Machine-learning estimates, not calculations

At the estimated r²SCAN+rVV10 level, the cubic antiperovskite Sr3BiN(110)/triclinic HfZrO4(001) [baddeleyite (001)] interface shows a separation work of 0.9 J/m2.
According to estimated r²SCAN+rVV10, P42/mnm V8N(110) on Pm-3m SrZrO3(100) (remark: this method failed a lab check: work of separation) has a separation work of 2.51 J/m2.
According to estimated r²SCAN+rVV10, Fm-3m CoSi2(110) on F-43m InP(110) (remark: this method failed a lab check: work of separation) has a separation work of 1.52 J/m2.
According to estimated r²SCAN+rVV10, the trigonal PtSe2(0001)/orthorhombic ZrGe2(001) interface has a separation work of 0.79 J/m2.
According to estimated r²SCAN+rVV10, Fd-3m LaRu2(111) on R-3m PdCoO2(01-12) has a separation work of 2.66 J/m2.
At the estimated r²SCAN+rVV10 level, P-3m1 CaMg2Sb2(0001) on Pnma PbBr2(001) shows a separation work of 0.66 J/m2.
At the estimated r²SCAN+rVV10 level, the tetragonal CoGa3(111)/orthorhombic TiGe2(010) interface shows a separation work of 2.12 J/m2.
At the estimated r²SCAN+rVV10 level, the CuAu-type NbIr(110)/α-Tl(10-10) interface shows a separation work of 2.27 J/m2.